# Surrogate-model predictions for known or invented materials

We ran ML-r2SCAN on ErS on α-Ga2O3(0001) and found that its interface energy is -3.49 J/m². We ran ML-r2SCAN on Zr2Ni on In2AsP(001) and found that its interface energy is -0.93 J/m². We ran ML-r2SCAN on TaPd3 on Si(110), with segregated Se and found that its interface energy is 0.16 J/m². When the Y₂In/InAs (100) metal-semiconductor junction is calculated with ML-r2SCAN, the interface energy is -1.64 J/m². We ran ML-r2SCAN on V3Pt on CdS(000-1) and found that its interface energy is 0.54 J/m². We ran ML-r2SCAN on LaNi3 on c-BN(001) and found that its interface energy is 3.04 J/m². When the Cu₂Sb/β-Ga₂O₃ (001) metal-semiconductor junction is calculated with ML-r2SCAN, the interface energy is 1.38 J/m². We ran ML-r2SCAN on the ErAs/AlGaN₂ (0001̄) metal-semiconductor junction and found that its interface energy is 1.62 J/m². When the Sc₃Si₅/In₂AsP (110) metal-semiconductor junction is calculated with ML-r2SCAN, the interface energy is 0.14 J/m². We ran ML-r2SCAN on the Ho/GaSb (110) metal-semiconductor junction and found that its interface energy is -2.61 J/m². We ran ML-r2SCAN on ZrSi on F-terminated diamond(111) and found that its interface energy is -4.11 J/m². We ran ML-r2SCAN on the Ba/GaN (0001) metal-semiconductor junction and found that its interface energy is 0.91 J/m². When Yb on c-BN(110) is calculated with ML-r2SCAN, the interface energy is 2.48 J/m². We ran ML-r2SCAN on the MgIr₂/6H-SiC (0001) metal-semiconductor junction and found that its interface energy is 0.96 J/m². We ran ML-r2SCAN on the Pt₇Cu/GaN (0001) metal-semiconductor junction and found that its interface energy is 0.32 J/m². We ran ML-r2SCAN on Ta5Si3 on InAlP2(001) and found that its interface energy is 1.02 J/m². We ran ML-r2SCAN on the TaIr/InP (110) metal-semiconductor junction and found that its interface energy is 0.96 J/m². We ran ML-r2SCAN on the ScCu₂Ga/diamond (100) metal-semiconductor junction and found that its interface energy is 3.39 J/m². When the Pd₅In₃/ZnSe (001) metal-semiconductor junction is calculated with ML-r2SCAN, the interface energy is 0.94 J/m². When the ReB₂/c-BN (001) metal-semiconductor junction is calculated with ML-r2SCAN, the interface energy is 4.85 J/m². When the CuAl/BeTe (110) metal-semiconductor junction is calculated with ML-r2SCAN, the interface energy is 1.11 J/m². We ran ML-r2SCAN on the TaSi₂/β-Ga₂O₃ (001) metal-semiconductor junction and found that its interface energy is 1.43 J/m². When WRh3 on AlSb(110) is calculated with ML-r2SCAN, the interface energy is 0.14 J/m². When the Ta₂AlC/Ge (110) metal-semiconductor junction is calculated with ML-r2SCAN, the interface energy is 0.66 J/m².